# A fitted model's guesses (not calculations)

Calculations on the Y_{Li} defect in Li2OHI in #62 with ML-DD-RSH-CAM (remark: further charges may be stable) yield a (0/-) level relative to the valence band maximum of 6.46 eV.
Calculations on the (Ag_Zn + Zn_Ag) defect complex in wurtz-kesterite ZnAg2SiS4 (charge: 0) with ML-r²SCAN yield a formation energy of a close antisite pair of 0.53 eV.
With ML-r²SCAN, we obtain for the (0001) face of Hf6C (hafnium carbide) in #148 an E_surf of 2.06 J/m².
Calculations on InSiAsO6 in P312 with ML-r2SCAN+rVV10 yield a conduction-band effective mass of 0.33 m_0.
Calculations on Cs2Ir5O10 (cesium iridium oxide) in #12 with ML-r²SCAN yield an estimated VBM–CBM gap of 0.00 eV.
With ML-HSE06, we obtain for Sr2Sc2Se5 (strontium scandium selenide) in #6 an estimated VBM–CBM gap of 1.75 eV.
With ML-r2SCAN+rVV10, we obtain for a-ZrO2–TiO2–La2O3–SiO2 (47.8 mol% ZrO2, 35.9 mol% TiO2, 8.7 mol% La2O3, 7.6 mol% SiO2) (remark: a learned potential made the glass) a mass per unit volume of 4.97 g/cm^3.
With ML-r2SCAN+rVV10, we obtain for Ir (110)/single-layer PdSe2 a work of separation without relaxation of 3.27 J/m².
With ML-r2SCAN+rVV10, we obtain for the (10-17) face of BeSiTe2 in #160 an ionization potential of 4.95 eV.
Calculations on CuAl (10-1) (C2/m)/Ag2GeO3 (001) (P212121) with ML-r2SCAN+rVV10 with HSE06 band edges (remark: this method failed a lab check) yield an electron injection barrier of -0.05 eV.
With ML-r²SCAN, we obtain for the neutral V_{Ag} defect in AgMo6O8 (silver molybdenum oxide) in #148 (Ag-rich growth conditions) a defect formation energy of 0.32 eV.
With ML-r²SCAN, we obtain for PdV2O6 in C2/c (at 300 K) a lattice thermal conductivity κl in the absence of isotopic disorder of 3.7 W/m-K.
With ML-r2SCAN+U, we obtain for the (Fe_Mg + Mg_Fe) defect complex in MgFeF4 (magnesium iron fluoride) in #15 (charge: 0) a formation energy of a close antisite pair of -0.01 eV.
With ML-HSE06+D3, we obtain for CaCu2O4 (calcium copper oxide) in #69 an estimated VBM–CBM gap of 2.41 eV.
With ML-HSE06, we obtain for the S_{P} defect in Mg3P2 (magnesium phosphide) in #206 (remark: further charges may be stable) a (+/0) level relative to the valence band maximum of 2.27 eV.
With ML-r2SCAN+rVV10, we obtain for NdSe (100) (Fm-3m)/BaTiO3 (100) (Amm2) (remark: this method failed a lab check) a work of separation of 1.59 J/m².
Calculations on In3SnS6 in P21/m with ML-r2SCAN+rVV10 yield a shear modulus G of 18.9 GPa.
With ML-DD-RSH-CAM, we obtain for the Mn_{Al} defect in Ca3Al2P4 (calcium aluminum phosphide) in #15 (remark: further charges may be stable) a (0/-) level relative to the valence band maximum of 0.38 eV.
Calculations on O-terminated diamond (110) with a Ti2N overlayer with ML-r²SCAN yield a γ_int of -3.54 J/m².
With ML-r2SCAN with HSE06 band edges, we obtain for V vacancy in Cs3VO3Se in P21/m (remark: further charges may be stable) a (+/0) level relative to the valence band maximum of 2.46 eV.
Calculations on Mg2Ni2Pt5In in P4/mbm with ML-r²SCAN yield an estimated VBM–CBM gap of 0.00 eV.
Calculations on the neutral V_{Ba} defect in benitoite (TiBaSi3O9) (Ba-rich growth conditions) with ML-r²SCAN yield a defect formation energy of 11.61 eV.
With ML-r2SCAN+U+rVV10, we obtain for TlCoInCl6 in I-4 an effective hole mass of 3.21 m_0.
Calculations on the (010) face of GdRu2Ge (gadolinium ruthenium germanide) in #63 with ML-r²SCAN yield an E_surf of 1.41 J/m².
Calculations on a-Te54S27Ga19 with ML-r2SCAN with HSE06's shift (remark: a learned potential made the glass; this method failed a lab check) yield an estimated Tauc gap energy ET of 0.67 eV.
Calculations on the (112) face of Au3Hg7Sn7InMn in #131 with ML-r2SCAN+rVV10 yield an E_surf of 0.60 J/m².
Calculations on LiB12H12 in #2 with ML-r2SCAN+rVV10 yield an estimated VBM–CBM gap of 5.42 eV.
Calculations on Y4Ge2C in C2/m with ML-r²SCAN yield a Drude plasma frequency of 2.00 eV.
With ML-r²SCAN, we obtain for AgRuF6 (silver ruthenium fluoride) in #216 (remark: without LO-TO splitting) a highest phonon wavenumber at q = 0 (without LO–TO splitting) of 670 cm⁻¹.
With ML-HSE06, we obtain for the (021) face of ZnSiAs2 in #21 (from the bulk band edges) an ionization potential of 5.16 eV.
Calculations on SrMnO3 (100) (Pm-3m) grown on Ca2Ge (001) (Pnma) with ML-r2SCAN+rVV10 with HSE06 band edges yield a ΔEv (film relative to the substrate) of -1.97 eV.
Calculations on the (10-10) face of CaZn2N2 (calcium zinc nitride) in #194 with ML-r²SCAN yield an E_surf of 1.19 J/m².